{"formula": "NbRh3 on AlSb(001)", "xc": "ML-DFT (r2SCAN)", "areal energy density of the interface [J m⁻²]": 0.1}
{"formula": "ZrSi/ZnO(101̄0) interface", "xc": "ML-DFT (r2SCAN)", "areal energy density of the interface [J m⁻²]": -0.9}
{"formula": "Hf3Si2 on AlN(000-1)", "xc": "ML-DFT (r2SCAN)", "areal energy density of the interface [J m⁻²]": 2.2}
{"formula": "ScRh3 on Ge(001)", "xc": "ML-DFT (r2SCAN)", "areal energy density of the interface [J m⁻²]": -0.3}
{"formula": "TiSi/3C-SiC(001) interface", "xc": "ML-DFT (r2SCAN)", "areal energy density of the interface [J m⁻²]": 2.4}
{"formula": "V/AlGaN₂(0001̄) interface", "xc": "ML-DFT (r2SCAN)", "areal energy density of the interface [J m⁻²]": -0.6}
{"formula": "TiAl on Si(111), with segregated Se", "xc": "ML-DFT (r2SCAN)", "areal energy density of the interface [J m⁻²]": 0.2}
{"formula": "CaMg₂/ZnO(0001) interface", "xc": "ML-DFT (r2SCAN)", "areal energy density of the interface [J m⁻²]": -6.4}
{"formula": "TiSb/ZnS(001) interface", "xc": "ML-DFT (r2SCAN)", "areal energy density of the interface [J m⁻²]": 0.3}
{"formula": "AuGa₂/ZnO(0001̄) interface", "xc": "ML-DFT (r2SCAN)", "areal energy density of the interface [J m⁻²]": 0.7}
{"formula": "LaSi on AlN(000-1)", "xc": "ML-DFT (r2SCAN)", "areal energy density of the interface [J m⁻²]": 1.6}
{"formula": "CoGa₃/Ga₂AsSb(001) interface", "xc": "ML-DFT (r2SCAN)", "areal energy density of the interface [J m⁻²]": 0.8}